Estimated by a model fitted to DFT

We ran surrogate hybrid DFT (HSE06) on the complex formed by the nitrogen interstitial and the copper interstitial (N_{i}–Cu_{i}) in Si (remark: shallow levels aren't counted) and found that its (+1/0) CTL above the VBM is 0.14 eV. We ran surrogate hybrid DFT (HSE06) on the complex formed by tin at the aluminum position and scandium at the aluminum position (Sn_{Al}–Sc_{Al}) in corundum (Al2O3) (remark: shallow levels aren't counted) and found that its (-2/-3) CTL above the VBM is 7.88 eV. When the complex formed by boron at the silicon position and arsenic at the silicon position (B_{Si}–As_{Si}) in quartz (SiO2) (P3221) is calculated with ML-hybrid DFT (HSE06) (remark: shallow levels aren't counted), the (0/-2) CTL above the VBM is 5.4 eV. We ran ML-predicted hybrid DFT (HSE06) on the complex formed by chlorine at the carbon position and calcium at the carbon position (Cl_{C}–Ca_{C}) in 4H-SiC (P63mc) (remark: shallow levels aren't counted) and found that its (+3/+2) CTL above the VBM is 0.77 eV. When the complex formed by the hydrogen interstitial and the beryllium interstitial (H_{i}–Be_{i}) in cubic In2O3 is calculated with estimated hybrid DFT (HSE06) (remark: shallow levels aren't counted), the (+3/+1) CTL above the VBM is 2.42 eV. When the complex formed by barium at the hafnium position and boron at the hafnium position (Ba_{Hf}–B_{Hf}) in monoclinic HfO2 (P21/c) is calculated with surrogate hybrid DFT (HSE06) (remark: shallow levels aren't counted), the (0/-1) CTL above the VBM is 0.9 eV. We ran surrogate hybrid DFT (HSE06) on the complex formed by yttrium at the zirconium position and indium at the zirconium position (Y_{Zr}–In_{Zr}) in baddeleyite (ZrO2) (remark: shallow levels aren't counted) and found that its (0/-2) CTL above the VBM is 1.17 eV. When the complex formed by scandium at the hafnium position and lanthanum at the hafnium position (Sc_{Hf}–La_{Hf}) in HfZrO4 (Pc) (atomically ordered alloy) is calculated with estimated hybrid DFT (HSE06) (remark: shallow levels aren't counted), the (+1/0) CTL above the VBM is 0.66 eV. When Ta on Ga's site next to a vacancy of O in β-Ga2O3 (C2/m) is calculated with ML-hybrid DFT (HSE06) (remark: shallow levels aren't counted), the (+2/+1) CTL above the VBM is 3.05 eV. When the complex formed by zinc at the gallium position and manganese at the gallium position (Zn_{Ga}–Mn_{Ga}) in GaN is calculated with estimated hybrid DFT (HSE06) (remark: shallow levels aren't counted), the (0/-1) CTL above the VBM is 1.33 eV.